Fm-3m K2Pt(111) on P63/mmc ScAl3C3(10-10) by ML-r2SCAN+rVV10 with HSE06 band edges -> hole barrier from the film into the substrate -1.1 eV
NiH23C8S2N7 in Pna2_1 by ML-r2SCAN+rVV10 -> effective hole mass 9 m_e